Estimated by a model fitted to DFT

1. alpha-quartz SiO2, Ba on Si's site next to a vacancy of Si: ML-estimated HSE06 charge-conserving binding energy for Ba_Si(-2) + v_Si(-1) → Ba_Si–v_Si(-3) 3.04 eV
2. silicon, 1NN complex of Au substituting for Si with an interstitial Co atom: ML-predicted HSE06 binding energy for Au_Si(0) + Co_i(+1) → Au_Si–Co_i(+1) 0.65 eV
3. wurtzite AlN (P63mc), sulfur at a nitrogen site paired with interstitial nickel: surrogate HSE06 equilibrium binding energy at the conduction band's bottom 0.87 eV
4. polar orthorhombic HfO2, interstitial Co atom paired with substitutional As on the O site at nearest-neighbour distance: ML-estimated HSE06 (remark: shallow levels aren't counted) -1/-2 level relative to the VBM 5.11 eV
5. InGaZnO4 (P2/m), Ga in place of one O atom paired with an In atom at an interstitial site, an ordered alloy: ML-HSE06 (remark: shallow levels aren't counted) transition level above valence band (+2/0) 2.8 eV
6. anatase TiO2 (I41/amd), vacancy on the O site paired with interstitial Ti: ML-predicted HSE06 (remark: shallow levels aren't counted) ε(+4/+2) referenced to the valence band edge 3.56 eV
7. bulk 2H-WSe2, vanadium hopping between interstitial positions, net charge 0: ML-r²SCAN migration barrier 1.37 eV
8. Y3Al5O12 (Ia-3d), interstitial Pd atom with charge 0, garnet: estimated r2SCAN migration barrier 0.59 eV
9. monoclinic ZrO2 (P21/c), Zn on Zr's site next to interstitial Cl: ML-predicted HSE06 neutral-state association energy 2.78 eV
10. tungstenite (WS2) (P63/mmc), vacancy of S next to interstitial O: ML-estimated HSE06 binding energy for v_S(-1) + O_i(0) → v_S–O_i(-1) 1.47 eV
11. germanium, Ga substituting for Ge next to an extra, interstitial N atom: estimated HSE06 (remark: shallow levels aren't counted) (0/-1) level measured from the valence band maximum 0.7 eV
12. alpha-SnO, Li on Sn's site next to Lu on Sn's site: surrogate HSE06 binding energy of the complex formed via Li_Sn(-1) + Lu_Sn(-1) + 2 h⁺ → Li_Sn–Lu_Sn(0) 0.26 eV